Estimates for ideal, clean interfaces

When Sr2Ta2O7(010) covered by CuAu3(110) is calculated with ML-r2SCAN+rVV10 (remark: this method failed a lab check: work of separation), the work per unit area to separate the interface into two free surfaces is 1 J/m².
We ran ML-r2SCAN+rVV10 on LiBr(110) covered by Bi3Se4(0001) (remark: this method failed a lab check: work of separation) and found that its work per unit area to separate the interface into two free surfaces is 0.2 J/m².
When MgTiO3(10-14) covered by Mg(10-11) is calculated with ML-r2SCAN+rVV10 (remark: this method failed a lab check: work of separation), the work per unit area to separate the interface into two free surfaces is 1.2 J/m².
When PbSe(111) covered by V6C5(0001) is calculated with ML-r2SCAN+rVV10 (remark: this method failed a lab check: work of separation), the work per unit area to separate the interface into two free surfaces is 1 J/m².
We ran ML-r2SCAN+rVV10 on SnO(001) covered by Re(10-11) (remark: this method failed a lab check: work of separation) and found that its work per unit area to separate the interface into two free surfaces is 1.7 J/m².
We ran ML-r2SCAN+rVV10 on Mo(110) covered by Nb3Se4(10-10) and found that its work per unit area to separate the interface into two free surfaces is 2.1 J/m².
We ran ML-r2SCAN+rVV10 on SrNbO3(100) covered by PtSn(10-10) and found that its work per unit area to separate the interface into two free surfaces is 1.6 J/m².
We ran ML-r2SCAN+rVV10 on triclinic HfZrO4(101) [baddeleyite (-101)] covered by Ta6S(001) (remark: this method failed a lab check: work of separation) and found that its work per unit area to separate the interface into two free surfaces is 2.5 J/m².